TiRu2B4 (space group Immm)
functional: ML-DFT (r2SCAN)
predicted band gap: 0.00 eV

SrNb2O6(101)/GaS(0001) stack, lattice match 2
functional: ML-r²SCAN+rVV10
remark: this method failed a lab check
work of separation: 0.27 J/m²

Ga4Fe2Ni3IrO13 (space group Pmmn), (100) surface
functional: ML-r²SCAN+U+rVV10
ionization potential: 4.94 eV

Cu3VTe3S (space group R3m)
functional: ML-r²SCAN+rVV10
hole mass: 0.45 m_e